Neural-network predictions for known or invented materials.

When the junction between Sr₀.₅Pb₀.₅SnO₃ and LaScO₃, coherently strained to (001)-oriented CaSnO₃ is calculated with an ML model of a dielectric-dependent hybrid + SOC (remark: this method failed a lab check), the electron barrier from the first layer into the second is 2.34 eV.